# ML estimates for materials that may not exist (not first-principles results)

According to ML-r2SCAN meta-GGA, a neutral Rh vacancy in Pa3Tc2RhSn3 (P-6) (Rh-rich) has a formation energy of 2.3 eV.

At the ML-r2SCAN meta-GGA level, a neutral tellurium vacancy defect in Cu$_{4}$Ni$_{2}$MgBaLi$_{3}$K$_{5}$Te$_{4}$ (P$\bar{1}$) (tellurium chemical potential at its upper limit) shows a formation energy of 4.1 eV.

According to ML-r2SCAN meta-GGA, a neutral Ba vacancy in BaPt4As6 (C2/c) (Ba-rich) has a formation energy of 4.4 eV.

According to ML-r2SCAN+rVV10, a neutral Te vacancy in Cd7HgTe8 (F-43m) (Te-rich) has a formation energy of 2.2 eV.

According to ML-r2SCAN meta-GGA, a neutral gallium vacancy defect in GaMg$_{11}$Ca (C2/m) (gallium chemical potential at its upper limit) has a formation energy of 1.5 eV.

According to ML-r2SCAN meta-GGA, a neutral rhodium vacancy defect in Ta$_{2}$Rh$_{2}$CaO$_{9}$ (Cmc2$_{1}$) (rhodium chemical potential at its upper limit) has a formation energy of 2.7 eV.

At the ML-r2SCAN meta-GGA level, a neutral Ta vacancy in Ta4Nb4W (I4/mmm) (Ta-rich) shows a formation energy of 3.2 eV.

According to ML-r2SCAN meta-GGA, a neutral nitrogen vacancy defect in ordered ZnSn$_{0.5}$Ge$_{0.5}$N$_{2}$ (I$\bar{4}$) (nitrogen chemical potential at its upper limit) has a formation energy of 1.7 eV.

At the ML-r2SCAN meta-GGA level, a neutral O vacancy in LiZn2BO4 (I-42m) (O-rich) shows a formation energy of 5.2 eV.

According to ML-r2SCAN+rVV10, a neutral zinc vacancy defect in Bi$_{6}$Zn$_{2}$Te$_{4}$Se$_{5}$S$_{2}$ (P$\bar{3}$m1) (zinc chemical potential at its upper limit) has a formation energy of 2.2 eV.

At the ML-r2SCAN meta-GGA level, a neutral dysprosium vacancy defect in BiPa$_{2}$DyO$_{8}$ (R$\bar{3}$c) (dysprosium chemical potential at its upper limit) shows a formation energy of 12.7 eV.

According to ML-r2SCAN meta-GGA, a neutral nitrogen vacancy defect in Mo$_{4}$Hf$_{8}$N$_{3}$ (C2/m) (nitrogen chemical potential at its upper limit) has a formation energy of 3.9 eV.

According to ML-r2SCAN meta-GGA, a neutral lithium vacancy defect in Ag$_{36}$Li$_{12}$S$_{5}$Te$_{2}$ (P$\bar{3}$) (lithium chemical potential at its upper limit) has a formation energy of 1.8 eV.

At the ML-r2SCAN meta-GGA level, a neutral oxygen vacancy defect in CuBa$_{4}$SiO$_{3}$ (P$\bar{3}$m1) (oxygen chemical potential at its upper limit) shows a formation energy of 6.0 eV.

At the ML-r2SCAN meta-GGA level, a neutral zirconium vacancy defect in Rh$_{5}$Zr$_{2}$Sc (Pbam) (zirconium chemical potential at its upper limit) shows a formation energy of 4.5 eV.

According to ML-r2SCAN meta-GGA, a neutral bismuth vacancy defect in ScTi$_{2}$GeBi (I4/mcm) (bismuth chemical potential at its upper limit) has a formation energy of 3.3 eV.

At the ML-r2SCAN meta-GGA level, a neutral Ti vacancy in Ba3Ga2TiO8 (P-3m1) (Ti-rich) shows a formation energy of 14.6 eV.

At the ML-r2SCAN meta-GGA level, a neutral platinum vacancy defect in Pt$_{11}$Si$_{6}$ (Imm2) (platinum chemical potential at its upper limit) shows a formation energy of 0.7 eV.

At the ML-r2SCAN meta-GGA level, a neutral Y vacancy in Y4Ga7Ge8Mo (P-3m1) (Y-rich) shows a formation energy of 3.2 eV.

At the ML-r2SCAN meta-GGA level, a neutral O vacancy in Y2ZnPtO6 (P21/c) (O-rich) shows a formation energy of 3.3 eV.

At the ML-r2SCAN meta-GGA level, a neutral antimony vacancy defect in Y$_{3}$SbO$_{7}$ (P$\bar{1}$) (antimony chemical potential at its upper limit) shows a formation energy of 11.1 eV.

At the ML-r2SCAN meta-GGA level, a neutral Rh vacancy in La2Rh3Pd5 (P1) (Rh-rich) shows a formation energy of 0.5 eV.

At the ML-r2SCAN meta-GGA level, a neutral oxygen vacancy defect in ZrHfO (P2$_{1}$/c) (oxygen chemical potential at its upper limit) shows a formation energy of 6.1 eV.

According to ML-r2SCAN meta-GGA, a neutral vacancy on the barium sublattice (V_Ba) in Ag₂BaSiSeF₃ (No. 8) (Ba-rich limit) has a formation energy of 5.8 eV.